| Crystal | Space group | System | Method | Energy of formation [eV] |
|---|---|---|---|---|
| rhombohedral ordered Ga0.5Al0.5As | R3m | neutral vacancy on the As sublattice, under arsenic-rich conditions | ML-r2SCAN+rVV10 | 4.1 |
| YMn7O12 | Im-3 | neutral O vacancy, O-rich | ML-DFT (r2SCAN) | 3.5 |
| orthorhombic rubidium titanium phosphide Rb2TiP2 | Ibam | neutral vacancy on the Rb sublattice, under rubidium-rich conditions | ML-DFT (r2SCAN) | 2.0 |
| Ca9In4N | I4/m | neutral N vacancy, N-rich | ML-DFT (r2SCAN) | 2.8 |
| monoclinic zirconium cobalt boride ZrCo2B | P21/c | neutral vacancy on the B sublattice, under boron-rich conditions | ML-DFT (r2SCAN) | 2.3 |
| monoclinic magnesium mercury telluride Mg2HgTe3 | Cc | neutral vacancy on the Te sublattice, under tellurium-rich conditions | ML-hybrid DFT (HSE06) | 2.3 |
| monoclinic Bi6OSe2Sn9 | Cm | neutral vacancy on the Bi sublattice, under bismuth-rich conditions | ML-DFT (r2SCAN) | 0.7 |
| orthorhombic Y-Ni-Sn compound Y4Ni3Sn | Pmm2 | neutral vacancy on the Sn sublattice, under tin-rich conditions | ML-DFT (r2SCAN) | 2.5 |